Compound	Symmetry	Case	Theory	Remark	Result
amorphous Al0.42Y0.32Si0.16Ti0.1O1.63	-	-	ML-DFT-r2SCAN	a learned potential made the glass	predicted band gap (tail states included) 3.49 eV
orthorhombic ordered Mg0.5Zn0.5S (110) surface	Pmc21, orthorhombic	-	an ML model of the study of adsorption in HSE06+D4 (starting from r2SCAN+rVV10's structures)	-	S adsorption energy (HSE06+D4) 0.68 eV
tetragonal ZrCo2Ge2 (103) surface	I4/mmm, tetragonal	-	ML-DFT-r2SCAN	-	work function 4.48 eV
orthorhombic Pr2Cu2Sn (112) surface	Immm, orthorhombic	-	ML-DFT-r2SCAN	-	r²SCAN adsorption energy of H -0.78 eV
bilayer CsZn5Cl11	-	-	ML-r2SCAN+rVV10	this method failed a lab check	separation work 0.248 J/m^2
monoclinic Tl2VBr4Cl2 (001) surface	C2/m, monoclinic	from the bulk band edges	ML-r2SCAN+rVV10	-	ionization energy 6.46 eV
orthorhombic Sc4SeS2 (130) surface	Cmcm, orthorhombic	-	ML-r2SCAN+rVV10	-	surface formation energy 0.90 J/m^2
rhombohedral InGaSeS2 (11-20) surface	R3m, rhombohedral	-	ML-r2SCAN+rVV10	-	ionization energy 6.19 eV
orthorhombic Hf3Zr2SnB8	Pmm2, orthorhombic	-	ML-DFT-r2SCAN	-	incompressibility 207 GPa
amorphous Al74W11Hf9La6 oxide	-	-	ML-r2SCAN with HSE06's shift	a learned potential made the glass; this method failed a lab check	predicted Tauc optical gap 4.50 eV
monoclinic KAuPTe2S	C2/m, monoclinic	-	ML-r2SCAN+rVV10	-	effective mass of a hole (m*h) 0.61 m_0
trigonal Li5FeSeO3 (0001) surface	P-3m1, trigonal	-	ML-r2SCAN+U+rVV10	-	ionization energy 3.74 eV
InGaSb (In fraction 0.625)/AlSb heterostructure on a (001) InAs substrate	-	-	ML-HSE06 + spin-orbit coupling	this method failed a lab check	band offset CBM(second layer) − CBM(first layer) 0.57 eV
tetragonal ordered AgIn0.125Ga0.875S2	I-4, tetragonal	-	ML-G0W0 with spin-orbit coupling	-	predicted Eg 2.21 eV
orthorhombic Ca2Au2Ni	Immm, orthorhombic	-	ML-DFT-r2SCAN	-	incompressibility 71 GPa
SiO2-Y2O3 glass (molar ratio 71:29)	-	-	ML-DFT-r2SCAN	a learned potential made the glass	formation energy per atom (ΔEf) -3.33 eV/atom
Sb(0001) on a Sb2O3(100) (valentinite structure) substrate	-	-	ML-r2SCAN+rVV10 with HSE06 band edges	-	n-type SBH 1.55 eV
LaFeAl	I4/mcm	-	ML-DFT-r2SCAN	-	bare plasma frequency ωpl 2.27 eV
hexagonal Na6ZnO4 (10-10) surface	P63mc, hexagonal	-	ML-DFT-r2SCAN	-	ionization energy 2.54 eV
Sc4Zr3O12	P-1	-	ML-DFT-r2SCAN	-	isotope-pure κph at T = 300 K, averaged over directions (BTE, r2SCAN) 3.5 W/m·K
orthorhombic LuFe4Ge2 (110) surface	Pnnm, orthorhombic	-	ML-DFT-r2SCAN	-	work function 3.69 eV
amorphous Si0.54K0.3Nb0.16O1.63	-	-	ML-r2SCAN with HSE06's shift	a learned potential made the glass; this method failed a lab check	predicted Tauc optical gap 4.76 eV
Ca3Co7As4	C2/m	-	ML-DFT-r2SCAN	-	bare plasma frequency ωpl 1.97 eV
SnO monolayer in contact with PtTe2	-	-	ML-r2SCAN+rVV10 with HSE06 band edges	this method failed a lab check	n-type SBH 2.05 eV